ML-HSE06 + SOC gives In0.125Al0.5625Ga0.3125N/AlN, strained to In0.25Al0.75N (10−10) (remark: this method failed a lab check) a valence-band edge of the first layer above that of the second layer of 0.42 eV.
ML-r2SCAN+rVV10 gives amorphous Sc82Ti18 oxide (remark: a learned potential made the glass) a density ρ of 3.89 g/cm^3.
ML-r2SCAN+rVV10 predicts that C28H26Mn2N4O10 (P-1) has a mh* of 22.0 m0.
ML-HSE06 predicts that Pb4SnS5 (R-3m) (remark: without LO-TO splitting) has a top zone-centre optical mode of 218 cm⁻¹.
ML-r2SCAN+rVV10 gives amorphous In56Zn30W14 oxide (remark: a learned potential made the glass) a density ρ of 6.72 g/cm^3.
ML-r2SCAN+U predicts that CuCo2F9 (Ccce) has a mh* of 5.6 m0.
ML-r²SCAN predicts that K3Yb(SO4)3 (Cc) has an estimated Eg of 0.81 eV.
ML-r²SCAN predicts that B in hcp Co at 700 K has a Gibbs free energy of grain boundary segregation of -1.29 eV.